Estimates for ideal, clean interfaces

Formula; Theory; Remark; W_sep [J/m^2]
Fd-3m LiGa (111)/Pm-3m ScAl3 (111) interface; estimated r2SCAN+rVV10; -; 1.17
P-3m1 Ta2C (01-11)/P6/mmm HfB2 (10-11) interface; estimated r2SCAN+rVV10; -; 4.05
I4/mcm Mo2B (001)/Fd-3m MgAl2O4 (100) interface; estimated r2SCAN+rVV10; this method failed a lab check: work of separation; 2.7
Imma BaAg2 (011)/P-3m1 Ta2C (0001) interface; estimated r2SCAN+rVV10; -; 1.97
Pm-3m HoRh (110)/P63/mmc CaIn2P2 (10-10) interface; estimated r2SCAN+rVV10; this method failed a lab check: work of separation; 1.54
P42/mnm MgF2 (110)/Fm-3m PbSe (110) interface; estimated r2SCAN+rVV10; -; 0.3
I41/a CaMoO4(101) on P3121 Se(10-10); estimated r2SCAN+rVV10; -; 0.35
Pnma PtGe(001) on P4/mmm MnPt(110); estimated r2SCAN+rVV10; -; 2.79
P-6m2 WC (10-10)/Pnma LaYO3 (001) interface; estimated r2SCAN+rVV10; this method failed a lab check: work of separation; 1.82
R-3m RbNdO2 (10-14)/Pnma GdGaO3 (001) interface; estimated r2SCAN+rVV10; -; 1.22
P4/mmm FePt (100)/P21/c Sr2B2O5 (001) interface; estimated r2SCAN+rVV10; this method failed a lab check: work of separation; 1.32
Fd-3m Si (100)/P-43m Cu3TaS4 (100) interface; estimated r2SCAN+rVV10; -; 0.81
P4/mmm CoPt (001)/P63/mmc Ta3AlC2 (0001) interface; estimated r2SCAN+rVV10; -; 5.96
Fm-3m NbN (100)/Im-3m Nb (100) interface; estimated r2SCAN+rVV10; -; 2.77
Im-3m Ta(110) on Immm RbO(001); estimated r2SCAN+rVV10; this method failed a lab check: work of separation; 0.38
Al(111) on LaPO4(001) (monazite structure); estimated r2SCAN+rVV10; this method failed a lab check: a work of adhesion's change between two substrates; 0.74
P63/mmc Co(10-11) on Pm-3m PdCu3(100); estimated r2SCAN+rVV10; -; 3.53
P63/mmc AuSn (10-11)/I41/amd YSi2 (103) interface; estimated r2SCAN+rVV10; -; 1.5
Al3Sc (111) deposited on TaB (101) (CrB structure); estimated r2SCAN+rVV10; this method has passed no lab check, and failed one on pairs that react; 3.4
Pm-3m CoAl (100)/Fm-3m Cu (110) interface; estimated r2SCAN+rVV10; -; 4.34
Fm-3m Ca(100) on Fd-3m LaRu2(100); estimated r2SCAN+rVV10; -; 2.07
CoAl (110) deposited on LiGaO2 (010) (β-NaFeO2 structure); estimated r2SCAN+rVV10; this method failed a lab check: a work of adhesion's change between two substrates; 1.75
Al (111) deposited on W2C (101) (ζ-Fe2N structure); estimated r2SCAN+rVV10; this method has passed no lab check, and failed one on pairs that react; 3.4
Fm-3m Co (111)/Pnnm PtGe2 (101) interface; estimated r2SCAN+rVV10; -; 2.94